A fitted model's guesses:

the hexagonal La (0001)/Cu2CdGeSe4 (001) interface was studied in ML-r2SCAN+rVV10, where its shortest nearest-neighbour distance across the interface equals 2.81 Å.

ZnCo2F6 (space group R3, no. 146) was studied in ML-r2SCAN+U shifted to the HSE06 gap, where its direct absorption onset at α = 1 μm⁻¹ equals 5.59 eV.

Zr10H15C5I3N3 (space group Cmmm) was studied in ML-r2SCAN+rVV10, where its V/N equals 12.8 Å³/atom.

Within ML-HSE06 + spin-orbit coupling, the MgSSe (18.75% Se)–Ge heterointerface (substrate: InP(001)) is found to have a predicted band gap of MgS0.8125Se0.1875 of 3.95 eV.

Within ML-HSE06, Mg2Si2As3P (space group C2, no. 5) is found to have a predicted smallest direct band-gap energy Eg,dir of 1.89 eV.

Within ML-r2SCAN, CaAlZnAgO4 (space group R3m, no. 160) is found to have a specific heat at constant volume at 298 K of 0.513 kJ/(kg K).

Within ML-r2SCAN, CoIr3(001) (space group C2/m, no. 12) is found to have an average surface stress (fxx + fyy)/2 (positive in tension) of 2.75 N/m.

Within ML-GW (G0W0 from r2SCAN), SrZr(PO4)2 (space group P-1, no. 2) is found to have a predicted band gap with SOC of 7.41 eV.

V6Mo5Pt (space group Immm, no. 71) was studied in ML-r2SCAN, where its elastic stiffness C13 equals 161 GPa.

Nb12MoIn3 (space group Imm2, no. 44) was studied in ML-r2SCAN, where its reflectivity (550 nm) equals 59.3 %.

Within ML-r2SCAN, Ba3Hf3SnAs6O26 (space group Pa-3) is found to have a vibrational free energy F_vib at T = 200 K of 57.8 meV/atom.

Within ML-r2SCAN+rVV10, NaGdTe4 (space group P4/nbm, no. 125) is found to have a magnetic transition temperature from mean-field theory (MFT) of 9.6 K.

Within ML-r2SCAN with HSE06 band edges, MoB on H-terminated diamond(001) (remark: this method failed a lab check) is found to have a p-type SBH of 0.39 eV.

Lu2Ru3Si5 (space group P4/mnc) was studied in ML-r2SCAN, where its luminous transmittance T_lum for a 10 nm thin film equals 26.2 %.

ZnLa3As3Te (space group R3m, no. 160) was studied in ML-HSE06, where its predicted smallest direct band-gap energy Eg,dir equals 0.94 eV.

Within ML-r2SCAN, Ga16PN15 (space group Im-3m) is found to have an E_bind of the hole polaron of 90 meV.

Zn2Sn2SbP3 (space group C2, no. 5) was studied in ML-r2SCAN+rVV10 and r2SCAN, where its max. piezo charge constant d (shear mode) equals 1.38 pC/N.

Within ML-r2SCAN, PaCoNi12Si11 (space group Pmm2) is found to have a cohesive energy of the solid of 5.25 eV/atom.

Within ML-r2SCAN+U, Ni3OsO6 (space group R3) is found to have a magnetic polarization J of 0.175 T.

SrSc2Au (space group P4mm) was studied in ML-r2SCAN, where its reflectivity (450 nm) equals 47.9 %.

the Ir3Ge7 (100)/SrCO3 (101) interface was studied in ML-r2SCAN+rVV10, where its shortest nearest-neighbour distance across the interface equals 2.04 Å.

Within ML-r2SCAN, Ti6N5 (space group C2/m, no. 12) is found to have a vl of 9.33 km/s.

Within ML-r2SCAN, CaMgAg2 (space group P4/mmm, no. 123) is found to have a universal anisotropy factor AU of 0.99.

SrTiSiGeRu (space group Cmmm, no. 65) was studied in ML-r2SCAN, where its sound velocity vT (shear mode) equals 2.98 km/s.